# Estimates from a network trained on simulations for possibly hypothetical materials

β-Al0.5In0.5GaO3/β-Al1.25In0.5Ga0.25O3 on β-Al0.75Ga1.25O3(001)
functional: an ML model of a dielectric-dependent hybrid with spin–orbit coupling
remark: this method failed a lab check
valence-band offset (β-Al0.5In0.5GaO3 minus β-Al1.25In0.5Ga0.25O3): 0.34 eV

tetragonal BaGaH5 (space group P-42m, no. 111), (110) surface
functional: ML-DFT-r2SCAN
surface formation energy: 0.29 J m⁻²

tetragonal K2VBr5F (space group I4mm, no. 107)
functional: ML-r²SCAN+U+rVV10
predicted E_gap: 1.04 eV

a-Sn0.63Al0.22In0.15O1.815
functional: ML-r²SCAN+rVV10
remark: a learned potential made the glass
mass density ρ_m: 6.10 g cm⁻³

cubic CaZn3Sn4O12 (space group Im-3, no. 204)
functional: ML-DFT-r2SCAN
shear modulus of elasticity: 88 GPa

SmSb3S6 (space group P21/m)
functional: ML-r²SCAN+rVV10
remark: 4f levels left out
predicted E_gap: 1.11 eV

tetragonal CsRbTa6Se6S6 (space group P4/mmm, no. 123)
functional: ML-DFT-r2SCAN
shear modulus of elasticity: 18.9 GPa

monoclinic Li5Pr4Si4O16F (space group C2, no. 5), point defect O_F
functional: ML-r²SCAN with HSE06 band edges
remark: further charges may be stable; 4f levels left out
(0/-1) defect level above the top of the valence band: 1.86 eV